Estimated by a model fitted to DFT

crystal  functional  remark  separation work [J m-2]
L12 ScRh3 (110) deposited on orthorhombic AlInN2 (010) [wurtzite (10-10)]  ML-predicted r2SCAN+rVV10  this method failed a lab check: work of separation  3.07